# A fitted model's guesses for known or invented materials (not first-principles results)

According to ML-r²SCAN, the orthorhombic RbCuUS₃(100) surface (space group Cmcm, No. 63) (from the bulk band edges) has an ionization potential of 3.92 eV.

According to ML-r2SCAN+rVV10, the triclinic C₁₀H₁₂I₂N₂(100) surface (space group P1̄, No. 2) (from the bulk band edges) has an ionization potential of 5.43 eV.

At the ML-HSE06 level, the (001) surface of Pd2AuF6 (space group C2/m) (from the bulk band edges) shows an ionization potential of 7.65 eV.

At the ML-HSE06 level, the orthorhombic La₅Si₃N₉(110) surface (space group Cmce, No. 64) (from the bulk band edges) shows an ionization potential of 3.26 eV.

At the ML-r²SCAN level, the (001) surface of Lu2MoO6 (space group P2/c) (from the bulk band edges) shows an ionization potential of 6.97 eV.

At the ML-r2SCAN+rVV10 level, the rhombohedral KErTe₂(0001) surface (space group R3̄m, No. 166) (from the bulk band edges) (remark: 4f levels left out) shows an ionization potential of 1.88 eV.

According to ML-r²SCAN, the triclinic BaSn₂O₅(110) surface (space group P1̄, No. 2) (from the bulk band edges) has an ionization potential of 6.16 eV.

At the ML-HSE06 level, the trigonal CaMg₂As₂(0001) surface (space group P3̄m1, No. 164) (from the bulk band edges) shows an ionization potential of 3.84 eV.